Output of a DFT surrogate for known or invented materials (not simulated directly).

When Si3Ge covered by amorphous Sr0.6Hf0.4O1.4 is calculated with ML-r2SCAN with hybrid band edges (remark: a learned potential made the glass; this method failed a lab check), the electron tunneling barrier is 1.7 eV.